Machine-learning estimates, not calculations

Al on In's site next to O on P's site in zinc-blende InP (F-43m) was studied in ML-predicted HSE06, where its binding energy of the complex (energy released on pairing) for neutral pair from neutral constituents equals 0.2 eV.

Within ML-estimated HSE06, Ta_i diffusion in ordered Hf0.5Zr0.5O2 (Pc, monoclinic) (ordered ferroelectric, q=+3) is found to have a migration barrier of 2.25 eV.

Within surrogate r2SCAN, Sc_i diffusion in ordered In0.5Ga0.5As (P-4m2, tetragonal) (ordered zinc-blende, q=+1) is found to have a migration barrier of 0.94 eV.

Within surrogate HSE06, an In dopant on a Sc site complexed with H at an interstitial site (In_Sc–H_i) in bixbyite Sc2O3 (remark: shallow levels aren't counted) is found to have an ε(-3/-1) − Ev of 5.67 eV.

Mg on Zr's site next to Si on Zr's site in ZrSiO4 (I41/amd) was studied in ML-estimated HSE06, where its binding energy of the complex (energy released on pairing) for Mg_Zr′′ + Si_Zr^{×} ⇌ (Mg_Zr–Si_Zr)′′ equals 0.29 eV.

Within ML-predicted HSE06, a Br dopant on a C site complexed with vanadium at an interstitial site in zincblende SiC is found to have a binding energy of the complex (energy released on pairing) for Br_C^{••} + vanadium_i^{•} ⇌ (Br_C–vanadium_i)^{•••} of -0.1 eV.

Within estimated r2SCAN, Mo_i diffusion in ZnS (F-43m, cubic) (zinc-blende, q=+3) is found to have a migration barrier of 1.32 eV.

Within surrogate HSE06, a Cl dopant on a N site complexed with an Al vacancy defect (ClN–VAl) in wurtzite AlN (P6_3mc, hexagonal) is found to have a binding energy of the complex (energy released on pairing) for Cl_N^{••} + Vac_Al′′ ⇌ (Cl_N–Vac_Al)^{×} of 4.38 eV.